formula	space group	system	method	result
(01-12) CoAlCO surface	#166	-	ML-r2SCAN meta-GGA	C adsorption energy (r2SCAN) 2.98 eV
(101) SrGaTe$_{2}$ surface	#122	-	an ML model of the study of adsorption in HSE06+D4 (starting from r2SCAN+rVV10's structures)	S* adsorption energy ΔE$_{ads}$ (hybrid DFT, HSE06+D4) -1.08 eV
BaZnSnAs	I4/mmm	(001) surface	ML-RPBE	RPBE ΔE$_{ads}$(*O) -0.12 eV
(111) TaLa$_{3}$ surface	#221	-	ML-RPBE	RPBE ΔE$_{ads}$(*H) -0.75 eV